Surrogate-model predictions

{"formula": "rhombohedral perovskite LaAlO3", "case": "Li on the Al site paired with Re replacing a La atom", "xc": "estimated HSE06", "binding energy of the complex formed via Li_Al(-2) + Re_La(-1) → Li_Al–Re_La(-3) [eV]": -0.03}
{"formula": "m-HfO2", "case": "one Ta atom in place of a host Hf atom immediately neighbouring a single B atom replacing Hf", "xc": "ML-estimated HSE06", "fixed-charge binding energy for B_Hf(+1) + Ta_Hf(+1) → B_Hf–Ta_Hf(+2) [eV]": 0.13}
{"formula": "low quartz (SiO2)", "case": "Al on Si's site next to Cu on Si's site", "xc": "ML-HSE06", "fixed-charge binding energy for Al_Si(0) + Cu_Si(+1) → Al_Si–Cu_Si(+1) [eV]": 0.94}
{"formula": "rock-salt MgO", "case": "first-neighbour pair formed by La at a site normally held by Mg and the Na interstitial", "xc": "surrogate HSE06", "defect-pair binding energy for La_Mg(+1) + Na_i(+1) → La_Mg–Na_i(+2) [eV]": -0.42}
{"formula": "alpha-Al2O3", "sg": "R-3c", "case": "complex of Si on the Al site and Sn at an Al site", "xc": "ML-HSE06", "binding energy (attraction positive) for Si_Al(+1) + Sn_Al(-1) → Si_Al–Sn_Al(0) [eV]": 0.69}
{"formula": "β-Ga2O3", "case": "Cl on O's site next to interstitial F", "xc": "surrogate HSE06", "binding energy (positive if they attract) (Fermi level at mid-gap) [eV]": 0.88}
{"formula": "monoclinic ZrO2", "sg": "P21/c", "case": "As_O-La_Zr complex", "xc": "surrogate HSE06", "binding energy of the complex formed via As_O(+7) + La_Zr(-1) → As_O–La_Zr(+6) [eV]": 1.74}
{"formula": "zinc-blende CdTe", "case": "one Ca atom in place of a host Cd atom next to a single Y atom replacing Cd", "xc": "surrogate HSE06", "binding energy (positive if they attract) (Fermi level at mid-gap) [eV]": 0.02}
{"formula": "β-Si3N4", "case": "first-neighbour pair formed by the Y-on-Si substitution and Ag occupying one Si site", "xc": "ML-estimated HSE06", "E_B (neutral) [eV]": 0.77}
{"formula": "rutile TiO2", "case": "nearest-neighbor pair of zinc on the titanium site and a Cu_Ti substitution", "xc": "surrogate HSE06", "complex binding energy, Cu_Ti(-1) + Zn_Ti(-1) → Cu_Ti–Zn_Ti(-2) [eV]": 0.45}
{"formula": "wurtzite BeO", "case": "interstitial F beside Cd on the Be site", "xc": "surrogate HSE06", "charge-conserving binding energy for Cd_Be(-2) + F_i(-1) → Cd_Be–F_i(-3) [eV]": 0.27}
{"formula": "bulk 2H-WSe2", "case": "complex of Sn at a W site and interstitial N", "xc": "ML-predicted HSE06", "binding energy (positive if they attract) (between neutral defects) [eV]": 1.65}
{"formula": "SiGe, ordered as zinc blende (the real alloy is random)", "case": "Br in place of one Si atom paired with Mg substituting for Si", "xc": "surrogate HSE06", "defect-pair binding energy for Br_Si(+1) + Mg_Si(-2) → Br_Si–Mg_Si(-1) [eV]": 0.91}
{"formula": "wurtzite AlN", "sg": "P63mc", "case": "Mn substituting for Al beside a C_N substitution", "xc": "ML-HSE06", "stabilization energy of the pair in C_N(-1) + Mn_Al(0) → C_N–Mn_Al(-1) [eV]": 0.71}
{"formula": "3C-SiC", "sg": "F-43m", "case": "N on C's site next to interstitial O", "xc": "ML-HSE06", "binding energy when E_F lies at the conduction band's bottom [eV]": 0.3}
{"formula": "HfSiO4", "sg": "I41/amd", "case": "Se in place of one O atom paired with an extra, interstitial Cu atom", "xc": "surrogate HSE06", "pair binding energy (Se_O(+2) + Cu_i(+2) → Se_O–Cu_i(+4)) [eV]": -0.95}
{"formula": "zinc-blende GaSb", "case": "nearest-neighbour pair of Cl at a site normally held by Sb and one Na atom in an interstitial position", "xc": "ML-predicted HSE06", "reaction energy gain for Cl_Sb(0) + Na_i(+1) + 2 e⁻ → Cl_Sb–Na_i(-1) [eV]": 0.55}
{"formula": "wurtzite GaN", "case": "vacancy of N next to a vacancy of N", "xc": "estimated HSE06", "binding energy in the neutral charge state [eV]": 1.07}
{"formula": "diamond cubic Si", "sg": "Fd-3m", "case": "extra, interstitial Cr atom paired with an extra, interstitial Na atom", "xc": "surrogate HSE06", "binding energy of the complex formed via Cr_i(+1) + Na_i(+1) → Cr_i–Na_i(+2) [eV]": -0.18}
{"formula": "bulk hexagonal BN", "case": "nearest-neighbour pair of one K atom in place of a host B atom and a single As atom replacing B", "xc": "surrogate HSE06", "charge-conserving binding energy for As_B(+1) + K_B(-1) → As_B–K_B(0) [eV]": 3.21}
{"formula": "zircon, ZrSiO4", "case": "1NN complex of the Be interstitial with one Ga atom in place of a host O atom", "xc": "surrogate HSE06", "charge-conserving binding energy for Ga_O(+1) + Be_i(+2) → Ga_O–Be_i(+3) [eV]": -0.07}
{"formula": "germanium", "case": "Ge_i defect adjacent to Sn on the Ge sublattice", "xc": "ML-predicted HSE06", "neutral complex dissociation energy [eV]": 0.07}
{"formula": "zinc-blende InP", "case": "oxygen interstitial beside interstitial sodium", "xc": "ML-estimated HSE06", "complex binding energy, Na_i(+1) + O_i(0) → Na_i–O_i(+1) [eV]": 0.26}
{"formula": "bixbyite Sc2O3", "case": "Sc interstitial beside a vacancy on the O site", "xc": "ML-estimated HSE06", "energy lowering upon pairing, v_O(0) + Sc_i(+2) → v_O–Sc_i(+2) [eV]": 1.33}